In place of calculations or measurements, all entries below give a machine-learned model's estimate of what the named method would yield. Some random noise has been added.

Checked the estimated HSE06 pair binding strength (energy by which the neutral pair lies below its separate neutral constituents) for the S_i defect in the first coordination shell of an interstitial B atom in SiGe and got 1.8 eV.
Estimated r2SCAN+rVV10 | the Au(111)-on-Mo-ended A15-type Mo3Si(001) interface carrying S at 0.45 monolayer coverage (remark: this method has passed no lab check, and failed one on pairs that react) | work of separation (relaxed, with the impurity staying on whichever surface gives the lower energy) | about 0.5 J/m2
Method: estimated r2SCAN+rVV10; property: relaxed work of separation (cost per unit area of detaching the film, with the impurity on the more favourable face); structure: the RuAl(110)/MoC(10-10) (tungsten carbide structure) interface with 5.4 atoms of O per square nanometre (remark: this method has passed no lab check, and failed one on pairs that react); value: 2.1 J/m².
The estimated HSE06 number for the interstitial trapping energy of the vacancy-centred S4V cluster in Ge (Fd-3m) after capturing a single N interstitial (remark: all defects neutral) is 1.7 eV.
For the complex formed when the Zn interstitial joins a single C3V defect in silicon, the estimated HSE06 neutral-interstitial binding energy is 5.1 eV.
The estimated r2SCAN data give the interface segregation energy for the Mo2C/Si(110) heterointerface hosting the B_Si substitutional defect (remark: an idealized interface) as -0.8 eV.
The pair dissociation energy (energy needed to split the neutral pair into isolated neutral defects) obtained with estimated HSE06 for monolayer WSe2 containing the Pt adatom and the Br_Se substitutional defect as nearest neighbours is about 0.3 eV.
Method: estimated HSE06; property: binding energy; structure: a single S interstitial next to a single Co atom replacing Ge in SiGe (F-43m) (remark: all defects neutral); value: 1.5 eV.
Estimated neutral-state binding energy for a complex of one vanadium atom in an interstitial position and a single Ag interstitial at nearest-neighbour separation in zinc-blende ZnTe (estimated HSE06): about 0.93 eV.
If you need the binding energy (cost of moving the two defects far apart, all species neutral) for Fe on a host lattice site in the first coordination shell of a single Pt interstitial in Ge (Fd-3m), estimated HSE06 gives 1.4 eV.
Property: segregation energy (final minus initial energy as the dopant leaves the semiconductor interior for the best interface site); system: the S interstitial sitting between the Mo2C film and the SiGe(001) surface (remark: an idealized interface); estimated r2SCAN value: about -2.48 eV.
